Estimates for ideal, clean interfaces

Calculations on hexagonal Ti(10-11) on top of tetragonal Pd4Se(100) with surrogate r²SCAN+rVV10 yield a work of separation of 5.32 J/m². Calculations on cubic Nb3Sn(100) on top of orthorhombic ZrSi(111) with surrogate r²SCAN+rVV10 yield a work of separation of 3.09 J/m². With surrogate r²SCAN+rVV10, we obtain for SiO2(100) (P41212) on top of tetragonal Pr2O2Te(101) a work of separation of 2.02 J/m². With surrogate r²SCAN+rVV10, we obtain for orthorhombic Ni3B(010) on top of bcc Na(110) a work of separation of 1.72 J/m². Calculations on P4/mmm TiAlN2(001) [rock salt (100)] on R3m Sb2TeSe2(0001) with surrogate r²SCAN+rVV10 (remark: this method failed a lab check: work of separation) yield a work of separation of 0.89 J/m². With surrogate r²SCAN+rVV10, we obtain for hcp Os(0001) on top of tetragonal TlInTe2(100) (remark: this method failed a lab check: work of separation) a work of separation of 1.87 J/m². Calculations on monoclinic CoGe(001) on top of monoclinic Co2Al9(001) with surrogate r²SCAN+rVV10 yield a work of separation of 3.67 J/m². With surrogate r²SCAN+rVV10, we obtain for TaB(101) (CrB type) covered by Ca(001) (remark: this method has passed no lab check, and failed one on pairs that react) a work of separation of 2.25 J/m². Calculations on cubic HfC(100) on top of tetragonal FeNi(101) with surrogate r²SCAN+rVV10 yield a work of separation of 3.05 J/m². With surrogate r²SCAN+rVV10, we obtain for 413 MAX phase AlTi4N3(0001) on top of fluorite-type NiSi2(111) a work of separation of 4.18 J/m². Calculations on fcc Ag(111) on top of cubic Ir3Ge7(110) with surrogate r²SCAN+rVV10 yield a work of separation of 1.92 J/m². Calculations on Pm-3n V3Si(110) on Pna21 BiInO3(100) with surrogate r²SCAN+rVV10 (remark: this method failed a lab check: work of separation) yield a work of separation of 3.42 J/m². Calculations on cubic AcH2(110) on top of monoclinic Ta2Se3(10-1) with surrogate r²SCAN+rVV10 yield a work of separation of 1.08 J/m². Calculations on PbFCl-type BaHCl(001) on top of cubic BP(110) with surrogate r²SCAN+rVV10 yield a work of separation of 0.32 J/m². Calculations on tetragonal CrO2(100) on top of rock-salt InTe(111) with surrogate r²SCAN+rVV10 yield a work of separation of 1.14 J/m². With surrogate r²SCAN+rVV10, we obtain for TiSi2(111) (C54 structure) covered by W(110) (remark: this method has passed no lab check, and failed one on pairs that react) a work of separation of 4.09 J/m².